Compound; Theory; Remark; Effective work function [eV]
a-Al2O3–Co3Au interface; ML-r2SCAN meta-GGA; "a learned potential made the glass; this method failed a lab check"; 4.63
a-SiO2–Al3W interface; ML-r2SCAN meta-GGA; "a learned potential made the glass; this method failed a lab check"; 4.00
a-SiO2–Co3Sb interface; ML-r2SCAN meta-GGA; "a learned potential made the glass; this method failed a lab check"; 4.41
a-Al2O3–largely disordered Pt3Sr interface; ML-r2SCAN meta-GGA; "a learned potential made the glass; this method failed a lab check"; 4.06
a-HfO2–crystalline CuRh interface; ML-r2SCAN meta-GGA; "a learned potential made the glass; this method failed a lab check"; 4.80
Nb3Be on amorphous HfO2; ML-r2SCAN meta-GGA; "a learned potential made the glass; this method failed a lab check"; 3.75
a-Al2O3–crystalline Mo3Nb interface, with 2 O/nm² at the interface; ML-r2SCAN meta-GGA; "a learned potential made the glass; this method failed a lab check"; 4.22
a-HfSiO4–Al3V interface; ML-r2SCAN meta-GGA; "a learned potential made the glass; this method failed a lab check"; 3.93
crystalline Mo3NbN4 on amorphous ZrO2; ML-r2SCAN meta-GGA; "a learned potential made the glass; this method failed a lab check"; 3.78
Tl3W on amorphous ZrO2; ML-r2SCAN meta-GGA; "a learned potential made the glass; this method failed a lab check"; 3.95
a-Al2O3–crystalline TaZr interface; ML-r2SCAN meta-GGA; "a learned potential made the glass; this method failed a lab check"; 3.72
Sc3Pd on amorphous HfSiO4 with 4.5 O/nm² between them; ML-r2SCAN meta-GGA; "a learned potential made the glass; this method failed a lab check"; 3.75
a-HfO2–BeTi interface; ML-r2SCAN meta-GGA; "a learned potential made the glass; this method failed a lab check"; 3.58
a-HfO2–Sb3Zr interface, with 2 O/nm² at the interface; ML-r2SCAN meta-GGA; "a learned potential made the glass; this method failed a lab check"; 4.36
a-SiO2–largely disordered BeZr interface; ML-r2SCAN meta-GGA; "a learned potential made the glass; this method failed a lab check"; 3.52
a-SiO2–Zr3Cu interface; ML-r2SCAN meta-GGA; "a learned potential made the glass; this method failed a lab check"; 3.72
crystalline AuTc on amorphous Al2O3; ML-r2SCAN meta-GGA; "a learned potential made the glass; this method failed a lab check"; 4.82
a-Al2O3–largely disordered CuMo interface; ML-r2SCAN meta-GGA; "a learned potential made the glass; this method failed a lab check"; 4.11
a-Al2O3–crystalline MoNb interface; ML-r2SCAN meta-GGA; "a learned potential made the glass; this method failed a lab check"; 4.11
a-ZrO2–largely disordered TlSi interface, with 7 O/nm² at the interface; ML-r2SCAN meta-GGA; "a learned potential made the glass; this method failed a lab check"; 4.34
a-Al2O3–Hf3Sc interface; ML-r2SCAN meta-GGA; "a learned potential made the glass; this method failed a lab check"; 3.57
Zr3Lu on amorphous SiO2; ML-r2SCAN meta-GGA; "a learned potential made the glass; this method failed a lab check"; 3.47
a-HfSiO4–Sc3Zr interface; ML-r2SCAN meta-GGA; "a learned potential made the glass; this method failed a lab check"; 3.73
a-HfO2–crystalline Hf3ReN4 interface, with 4.5 O/nm² at the interface; ML-r2SCAN meta-GGA; "a learned potential made the glass; this method failed a lab check"; 4.19
a-HfO2–Ba3Au interface, with 2 O/nm² at the interface; ML-r2SCAN meta-GGA; "a learned potential made the glass; this method failed a lab check"; 3.30
MnTa on amorphous ZrO2; ML-r2SCAN meta-GGA; "a learned potential made the glass; this method failed a lab check"; 3.99
Al on amorphous ZrO2; ML-r2SCAN meta-GGA; "a learned potential made the glass; this method failed a lab check"; 3.65
a-HfO2–Ir3Y interface; ML-r2SCAN meta-GGA; "a learned potential made the glass; this method failed a lab check"; 3.95
a-Al2O3–largely disordered LuPt interface; ML-r2SCAN meta-GGA; "a learned potential made the glass; this method failed a lab check"; 3.57
a-Al2O3–crystalline CuTiN2 interface, with 4.5 O/nm² at the interface; ML-r2SCAN meta-GGA; "a learned potential made the glass; this method failed a lab check"; 5.05
V3Mo on amorphous Al2O3; ML-r2SCAN meta-GGA; "a learned potential made the glass; this method failed a lab check"; 3.89
a-HfO2–crystalline HfZnC2 interface, with 7 O/nm² at the interface; ML-r2SCAN meta-GGA; "a learned potential made the glass; this method failed a lab check"; 4.08